Surrogate-model predictions

Formula, Symmetry, System, Functional, Remark, Result
HfO2, Pca21, Lu on Hf's site next to N on O's site, ML-HSE06 hybrid DFT, shallow levels aren't counted, ε(4+/2+) − Ev 1.19 eV
GaN, -, nitrogen interstitial neighboring silver substituting for gallium, ML-estimated HSE06 hybrid DFT, shallow levels aren't counted, ε(0/-) − Ev 1.6 eV
4H-SiC, P63mc, In on Si's site next to S on Si's site, estimated HSE06 hybrid DFT, shallow levels aren't counted, ε(0/-) − Ev 2.72 eV